# Approximate values from a learned model for materials that may not exist (not simulated directly)

ML-r2SCAN meta-GGA run on Hf3S (space group Cmmm, #65) finished: room-temperature resistivity = 34.7 μΩ·cm
ML-r2SCAN meta-GGA run on AuCu7 (space group Pmmm, #47) finished: room-temperature resistivity = 2.52 μΩ·cm
ML-r2SCAN meta-GGA run on Ag2InMg (space group Fm-3m, #225) finished: room-temperature resistivity = 6.1 μΩ·cm
ML-r2SCAN meta-GGA run on Bi2MgZr6 (space group P-62m, #189) finished: room-temperature resistivity = 65 μΩ·cm
ML-r2SCAN meta-GGA run on Pt2Ga3 (space group P-3m1) finished: room-temperature resistivity = 16.5 μΩ·cm
ML-r2SCAN meta-GGA run on La6Zn5Pt22 (space group Immm) finished: room-temperature resistivity = 52 μΩ·cm
ML-r2SCAN meta-GGA run on N3Nb4 (space group C2/m, #12) finished: room-temperature resistivity = 52 μΩ·cm
ML-GGA-PBEsol run on L10 PtV finished: room-temperature resistivity = 11.4 μΩ·cm
ML-GGA-PBEsol run on K2ScAl2 (space group P-3m1) finished: room-temperature resistivity = 35.4 μΩ·cm
ML-PBEsol with spin–orbit coupling run on LaPSn (space group P4/nmm, #129) finished: room-temperature resistivity = 36.7 μΩ·cm
ML-r2SCAN meta-GGA run on Ge3Sc5Si3 (space group P4/nmm, #129) finished: room-temperature resistivity = 48 μΩ·cm
ML-GGA-PBEsol run on Au6Cu5Pt (space group Immm, #71) finished: room-temperature resistivity = 3.78 μΩ·cm